Surrogate-model predictions

surrogate r²SCAN+rVV10 predicts that NaMgF3(101) with a Pd4S(100) overlayer (remark: this method failed a lab check: work of separation) has an ideal work of separation (W_sep) of 0.75 J/m2.
surrogate r²SCAN+rVV10 gives Im-3m Li(110) on P21/c LaVO4(001) (remark: this method failed a lab check: work of separation) an ideal work of separation (W_sep) of 1.48 J/m2.
surrogate r²SCAN+rVV10 predicts that P6/mmm MgB2(10-10) on P42/mnm ZnF2(100) (remark: this method failed a lab check: work of separation) has an ideal work of separation (W_sep) of 1.8 J/m2.
surrogate r²SCAN+rVV10 predicts that Fm-3m VN(100) on Pa-3 PdAs2(110) has an ideal work of separation (W_sep) of 1.21 J/m2.
surrogate r²SCAN+rVV10 predicts that ZnSnF6(01-12) with a Si3Ge(112) [diamond structure (110)] overlayer has an ideal work of separation (W_sep) of 0.93 J/m2.
surrogate r²SCAN+rVV10 gives Ir(110) with a TiAl(101) overlayer an ideal work of separation (W_sep) of 5.47 J/m2.
surrogate r²SCAN+rVV10 predicts that the Li(110)/rock salt-type HfN(110) interface (remark: this method has passed no lab check, and failed one on pairs that react) has a separation work of 2.42 J/m2.
surrogate r²SCAN+rVV10 gives the Sr(111)/B-type pentoxide-type Ta2O5(100) interface (remark: this method failed a lab check: a work of adhesion's change between two substrates) a separation work of 1.35 J/m2.
surrogate r²SCAN+rVV10 gives PtSi(101) with a Bi(0001) overlayer an ideal work of separation (W_sep) of 1.09 J/m2.
surrogate r²SCAN+rVV10 gives Cc Ga2Se3(010) on Cmcm La3TaO7(001) an ideal work of separation (W_sep) of 1.21 J/m2.
surrogate r²SCAN+rVV10 gives R-3m RbHoS2(0001) on Fm-3m CaF2(111) an ideal work of separation (W_sep) of 0.16 J/m2.
surrogate r²SCAN+rVV10 predicts that TbTe(100) with a Sn(100) overlayer has an ideal work of separation (W_sep) of 0.94 J/m2.
surrogate r²SCAN+rVV10 predicts that TiN(100) with an YPt3(110) overlayer has an ideal work of separation (W_sep) of 2.73 J/m2.
surrogate r²SCAN+rVV10 predicts that Cd(0001) with a NbPd3(001) overlayer has an ideal work of separation (W_sep) of 2.53 J/m2.
surrogate r²SCAN+rVV10 predicts that Co2AlSi2(11-20) with a NiAl(110) overlayer has an ideal work of separation (W_sep) of 3.07 J/m2.
surrogate r²SCAN+rVV10 gives Ia-3 Tm2O3(110) on Fd-3m C(100) an ideal work of separation (W_sep) of 2.12 J/m2.
surrogate r²SCAN+rVV10 predicts that P6/mmm HfB2(11-20) on Fd-3m LuRh2(111) has an ideal work of separation (W_sep) of 4.56 J/m2.
surrogate r²SCAN+rVV10 predicts that MgB2(0001) with a Zr5Si3(0001) overlayer has an ideal work of separation (W_sep) of 5.02 J/m2.
surrogate r²SCAN+rVV10 gives SrCl2(111) with a LiCoO2(0001) overlayer an ideal work of separation (W_sep) of 0.29 J/m2.
surrogate r²SCAN+rVV10 predicts that Pnma ZrPtGe(100) on Pmn21 Cu2HgSiS4(010) (remark: this method failed a lab check: work of separation) has an ideal work of separation (W_sep) of 2.31 J/m2.
surrogate r²SCAN+rVV10 gives monoclinic Ga2O3(100) with a TiNiSn(110) overlayer an ideal work of separation (W_sep) of 1.29 J/m2.
surrogate r²SCAN+rVV10 gives MgCN2(01-12) with a KBr(100) overlayer an ideal work of separation (W_sep) of 0.27 J/m2.
surrogate r²SCAN+rVV10 predicts that CuAl2(211) with a Zr5Al3C(10-11) overlayer has an ideal work of separation (W_sep) of 3.41 J/m2.
surrogate r²SCAN+rVV10 predicts that the CuAu(101)/FeSi-type RhSi(110) interface (remark: this method has passed no lab check, and failed one on pairs that react) has a separation work of 2.61 J/m2.
surrogate r²SCAN+rVV10 gives Y3TaO7(010) with a Ni(100) overlayer (remark: this method failed a lab check: work of separation) an ideal work of separation (W_sep) of 1.25 J/m2.
surrogate r²SCAN+rVV10 predicts that Fm-3m YB12(110) on P21/c Bi2O3(010) (remark: this method failed a lab check: work of separation) has an ideal work of separation (W_sep) of 1.32 J/m2.
surrogate r²SCAN+rVV10 predicts that Rh2O3(001) with a Ta2N(10-10) overlayer (remark: this method failed a lab check: work of separation) has an ideal work of separation (W_sep) of 4.5 J/m2.
surrogate r²SCAN+rVV10 predicts that I4/mmm NbGa3(001) on P63/mmc Ta4AlC3(0001) has an ideal work of separation (W_sep) of 4.49 J/m2.
surrogate r²SCAN+rVV10 gives Pm-3m CoGa(110) on P-3m1 TiSe2(0001) an ideal work of separation (W_sep) of 0.73 J/m2.
surrogate r²SCAN+rVV10 gives cubic ZnS(111)B with a HfTe2(0001) overlayer (remark: this method failed a lab check: work of separation) an ideal work of separation (W_sep) of 0.39 J/m2.
surrogate r²SCAN+rVV10 predicts that Ir3Si4(100) with a hexagonal NbN(10-12) overlayer has an ideal work of separation (W_sep) of 4.21 J/m2.
surrogate r²SCAN+rVV10 predicts that Ta5N6(10-10) with a TaAs(001) overlayer has an ideal work of separation (W_sep) of 4.04 J/m2.